## SrCuSi2P4 [#82]
ML-r2SCAN+rVV10 results
shear modulus: 31.6 GPa

## scheelite CaWO4(112)/cubic SrS(100) interface
ML-r2SCAN+rVV10 results
remark: this method failed a lab check
work of separation: 0.62 J/m²

## Sn2ZnO5 [#63]
ML-HSE06 results
remark: without LO-TO splitting
highest zone-center phonon: 756 cm-1

## orthorhombic RuAs2(101) contacted by cubic SrTl(110)
ML-r2SCAN+rVV10 with HSE06 band edges results
remark: this method failed a lab check
electron barrier: 0.58 eV

## Mn3NiO4 [#31]
ML-r2SCAN results
mean linear thermal expansion at 300 K: 4.5 ppm/K

## Mn9Ge2Pt [#11], (011) surface
ML-RPBE results
adsorption energy of N by RPBE: -1.09 eV

## MoH12C8N6 [#1]
ML-r2SCAN+rVV10 results
electron effective mass: 7.3 m_e

## BeIn2GeN4 [I-42m], Cr on Ge's site
an ML model of the study of a defect (r2SCAN, against HSE06's band edges) results
remark: further charges may be stable
defect's formation energy in mid-gap, under the growth that favours it: -0.12 eV

## Pb3Pd14Co5Fe6 [#1]
ML-r2SCAN results
bulk modulus: 148 GPa

## a-Ge–Sb–Te (23 at.% Ge, 17 at.% Sb and 60 at.% Te)
ML-r2SCAN+rVV10 results
remark: a learned potential made the glass
Young's modulus: 22.9 GPa

## interface of GaAs1−xSbx (x = 0.8125) with AlxGa1−xSb (x = 0.625), coherently strained to (001)-oriented InP
ML-HSE06 + SOC results
remark: this method failed a lab check
electron barrier from the first layer into the second: 0.16 eV

## HgCs2SiTe4 [#63]
an ML model of an optimally tuned hybrid with spin-orbit coupling results
predicted band gap: 1.97 eV